Machine-learning estimates for possibly hypothetical materials:

formula & theory & remark & elastic modulus [GPa] \\
\hline
a-(HfO2)0.5(BaO)0.43(TiO2)0.07 & ML-r2SCAN+rVV10 & a learned potential made the glass & 71 \\
a-Si73N27 (at.%, ρ = 2.598 g/cm³) & ML-r2SCAN+rVV10 & a learned potential made the glass & 154 \\
a-Si0.8La0.12Ba0.08O1.09N0.513 & ML-r2SCAN+rVV10 & a learned potential made the glass & 99 \\
a-(SiO2)0.598(Y2O3)0.183(GeO2)0.183(In2O3)0.037 & ML-r2SCAN+rVV10 & a learned potential made the glass & 82 \\